Surrogate-model predictions for known or invented materials.

ML-r²SCAN run on non-crystalline zirconium-silicon-phosphorus (21 at.% Zr, 25 at.% Si and 54 at.% P) (remark: a learned potential made the glass; the modulus is about 15% above a fully relaxed glass's) finished: Young's modulus = 91 GPa
ML-r²SCAN run on Al₂Ni₁₁Pt₃Pb in R32, rhombohedral finished: enthalpy of formation = -0.19 eV per atom
ML-r2SCAN+rVV10 run on two-layer Na₂Pt(OH)₆ (remark: this method failed a lab check) finished: work of adhesion = 0.620 J/m²
ML-r2SCAN+U run on La₂Mg₁₇O₂₀ in Cmcm, orthorhombic finished: shear modulus = 95 GPa
ML-r2SCAN+rVV10 run on monoclinic Ga₂O₃(100)/trigonal BaZnO₂(011̄2) junction (remark: this method failed a lab check) finished: interfacial work of separation = 1.18 J/m²
ML-HSE06+SOC run on In0.0625Al0.9375As0.1875P0.8125/AlP on GaAs(001) (remark: this method failed a lab check) finished: VBO (first layer relative to the second layer) = 0.11 eV
ML-r2SCAN+rVV10 run on monolayer SnO on HfSiS finished: unrelaxed W_sep = 0.25 J/m²
ML-r2SCAN+rVV10 run on two-layer ZrNI (bulk space group 59) (remark: this method failed a lab check) finished: work of adhesion = 0.261 J/m²
ML-r2SCAN+U run on YFe3(BO3)4 in P21, at 300 K finished: isotopically pure lattice thermal conductivity = 4.7 W/m-K
ML-r²SCAN run on Mg₅Al₆O₁₄ in P1̄, triclinic, temperature: 300 finished: lattice contribution to the thermal conductivity at 300 K (directional average, single isotope per element, r2SCAN + BTE) = 14.5 W/m-K
ML-r²SCAN run on Ga₃SiCN₃ in P3m1, trigonal finished: high-frequency dielectric constant ε_∞ = 5.62
ML-r2SCAN+rVV10 with HSE06 band edges run on tetragonal MgF₂(101) on a cubic BaO(100) substrate finished: VBO (film relative to the substrate) = -5.20 eV
ML-r2SCAN+rVV10 run on Sb(011̄2)/GaSe monolayer junction finished: unrelaxed W_sep = 0.29 J/m²
ML-r2SCAN with hybrid band edges run on amorphous Ba₀.₆La₀.₄O₁.₂ on top of MoSe₂ monolayer (remark: a learned potential made the glass; this method failed a lab check) finished: electron injection barrier = 2.82 eV
ML-HSE06 run on Ca₃S₂Cl₂ in I2₁3, cubic finished: high-frequency dielectric constant ε_∞ = 3.62
ML-rev-vdW-DF2 run on Ge₂Si₂BrI in P3̄m1, trigonal finished: estimated bandgap = 0.42 eV